# Neural-network predictions for possibly hypothetical materials

Task: estimate the ML-r²SCAN result for HfSiTe2Au2O12 [C2/c] (at 300 K).
Answer: lattice heat conductivity 6.7 W/(m·K)

Task: estimate the ML-r²SCAN result for BiCr₂O₈Rb [Pnna] (at 300 K).
Answer: lattice heat conductivity 0.74 W/(m·K)